Machine-learning estimates for possibly hypothetical materials (not simulated directly).

When a (1 1 0)-oriented surface of tetragonal Li₈MgAu in P4mm is calculated with ML-r2SCAN, the surface energy is 0.54 J/m².

When melt-quenched amorphous Ti₂₇.₇Ge₅.₇O₆₆.₇ is calculated with ML-r2SCAN+rVV10 (remark: a learned potential made the glass), the formation energy is -3.02 eV/atom.

We ran ML-r2SCAN on amorphous cobalt-zinc-phosphorus (63 at.% Co, 7 at.% Zn and 30 at.% P) (remark: a learned potential made the glass) and found that its density is 7.58 g/cm³.

When SrZrO3/PbHfO3 on SrTi0.5Ge0.5O3(001) is calculated with an ML model of a dielectric-dependent hybrid + spin-orbit coupling (remark: this method failed a lab check), the electron barrier from the first layer into the second is -1.41 eV.

When TiGaSi in P-6m2 is calculated with ML-r2SCAN, the resistivity at 300 K is 25.7 μΩ cm.

We ran ML-r2SCAN on PbBi2O4 in P-4 and found that its electronic permittivity by r2SCAN is 5.42.

When cubic ordered Cd₀.₅Hg₀.₅Se in F-43m is calculated with ML-r2SCAN+rVV10, averaged at 300 K, the mean hole mass is 0.65 mₑ.

When zirconium at the yttrium position (Zr_Y) in orthorhombic YCuSnTe₃ in Pnma (in the growth limit that most favours this defect) is calculated with ML-r2SCAN+rVV10 with HSE06 band edges (remark: further charges may be stable), the formation energy with Fermi level in mid gap is 0.78 eV.

We ran ML-r2SCAN with HSE06 band edges on carbon at the nitrogen position (C_N) in hexagonal LiInN in P-6m2 (remark: further charges may be stable) and found that its transition level above valence band (0/-1) is 0.53 eV.

We ran ML-r2SCAN+rVV10 on K6BiAsO6 in P21 and found that its mean electron mass is 1.96 electron masses.

When monoclinic C₁₄H₁₀FNO₂ in P2₁ is calculated with ML-r2SCAN, the energy of formation is -0.19 eV per atom.

We ran ML-r2SCAN on a (-1 1 1)-oriented surface of triclinic Co₁₃Cu₂ in P-1 and found that its work function is 4.95 eV.

We ran ML-r2SCAN+rVV10 on Pm-3m TmIn3(110) on Pbcn Rh2O3(100) (remark: this method failed a lab check) and found that its work of separation is 3.45 J/m².

We ran ML-HSE06 + spin-orbit coupling on the In₀.₆₂₅Ga₀.₃₇₅As₀.₉₃₇₅P₀.₀₆₂₅–AlAs₁₋ₓSbₓ (x = 0.3125) heterointerface, pseudomorphic on InP(001) (remark: this method failed a lab check) and found that its electron barrier from the first layer into the second is 0.82 eV.

We ran ML-DD-RSH-CAM with spin-orbit coupling on monoclinic ordered SiTe₀.₀₆₂₅S₁.₉₃₇₅ in C2 and found that its predicted band gap is 3.89 eV.

When amorphous As39Ge17Se44 is calculated with ML-r2SCAN+rVV10 (remark: a learned potential made the glass), the Young's modulus is 19.7 GPa.